{"formula": "Sr5Mn3Nb2O15", "sg": "I4/m", "xc": "ML-r²SCAN+U", "formation energy [eV atom⁻¹]": -2.93}
{"formula": "C4H8Cd3N6O10S2", "sg": "P2_1/c", "xc": "ML-r²SCAN", "formation energy [eV atom⁻¹]": -0.79}